Machine-learning estimates, not calculations

Task: estimate the ML-estimated r2SCAN+rVV10 result for Fdd2 Y3Ge5(010) on Fm-3m K2PdCl6(111) (remark: this method failed a lab check: work of separation).
Answer: separation work 1.6 J/m^2

Q: What does ML-estimated r2SCAN+rVV10 give for hexagonal AlN(10-10) on a cubic Rb2O(100) substrate?
A: The separation work is 0.4 J/m^2.